# Properties predicted by machine learning for possibly hypothetical materials (not calculations)

melt-quenched amorphous 65.1ZrO₂·20.5Al₂O₃·14.5HfO₂ | ML-r²SCAN (remark: a learned potential made the glass) | static dielectric constant: 18.4